## Pa3Mn2CuGe3 [Immm]
ML-r2SCAN, quasi-harmonic to first order results
α_V/3 at 300 K (r2SCAN): 11 ppm/°C

## ScGa7As8 [P3m1]
ML-r2SCAN results
direction-averaged coefficient of linear thermal expansion (CLTE) at 300 K: 6 ppm/°C

## ZrP [Fm-3m]
ML-r2SCAN, quasi-harmonic to first order results
α_V/3 at 300 K (r2SCAN): 8 ppm/°C

## RuBe2O4 [P21/c]
ML-r2SCAN, quasi-harmonic to first order results
α_V/3 at 300 K (r2SCAN): 4 ppm/°C

## AgBaSi [P213]
ML-r2SCAN results
direction-averaged coefficient of linear thermal expansion (CLTE) at 300 K: 13 ppm/°C

## ZnGeTeSe6 [P21/c]
ML-r2SCAN, quasi-harmonic to first order results
α_V/3 at 300 K (r2SCAN): 17 ppm/°C

## PtTcCo2NbMn6 [P21/m]
ML-r2SCAN, quasi-harmonic to first order results
α_V/3 at 300 K (r2SCAN): 11 ppm/°C

## Zr15ScLiO31 [P1]
ML-r2SCAN, quasi-harmonic to first order results
α_V/3 at 300 K (r2SCAN): 8 ppm/°C

## K2HgCdF6 [P2/m]
ML-r2SCAN, quasi-harmonic to first order results
α_V/3 at 300 K (r2SCAN): 16 ppm/°C

## CdAs2 [I4122]
ML-r2SCAN+rVV10 results
direction-averaged coefficient of linear thermal expansion (CLTE) at 300 K: 9 ppm/°C

## V2B3 [Cmcm]
ML-r2SCAN results
direction-averaged coefficient of linear thermal expansion (CLTE) at 300 K: 5 ppm/°C

## Y2CrAl [Fm-3m]
ML-r2SCAN, quasi-harmonic to first order results
α_V/3 at 300 K (r2SCAN): 12 ppm/°C

## Ta6N5 [C2/m]
ML-r2SCAN, quasi-harmonic to first order results
α_V/3 at 300 K (r2SCAN): 6 ppm/°C

## MgF2 [Pbcn]
ML-r2SCAN, quasi-harmonic to first order results
α_V/3 at 300 K (r2SCAN): 12 ppm/°C

## NNi [Cmcm]
ML-r2SCAN, quasi-harmonic to first order results
α_V/3 at 300 K (r2SCAN): 7 ppm/°C

## Ge3N4 [P-43m]
ML-r2SCAN, quasi-harmonic to first order results
α_V/3 at 300 K (r2SCAN): 3 ppm/°C

## Pt3Ta [P4/nmm]
ML-r2SCAN, quasi-harmonic to first order results
α_V/3 at 300 K (r2SCAN): 8 ppm/°C

## Ba2FeO4 [Pnma]
ML-r2SCAN, quasi-harmonic to first order results
α_V/3 at 300 K (r2SCAN): 16 ppm/°C

## Mo3C [Pmmn]
ML-r2SCAN, quasi-harmonic to first order results
α_V/3 at 300 K (r2SCAN): 5 ppm/°C

## Co2SrP4 [Fddd]
ML-r2SCAN results
direction-averaged coefficient of linear thermal expansion (CLTE) at 300 K: 10 ppm/°C

## NbTi7N8 [Cmm2]
ML-r2SCAN results
direction-averaged coefficient of linear thermal expansion (CLTE) at 300 K: 7 ppm/°C

## LaCoNiAs2 [I-4m2]
ML-r2SCAN, quasi-harmonic to first order results
α_V/3 at 300 K (r2SCAN): 12 ppm/°C

## Co7Lu2N9 [R-3]
ML-r2SCAN, quasi-harmonic to first order results
α_V/3 at 300 K (r2SCAN): 6 ppm/°C

## Pt14InAlMg2Y5K3 [Cmcm]
ML-r2SCAN, quasi-harmonic to first order results
α_V/3 at 300 K (r2SCAN): 13 ppm/°C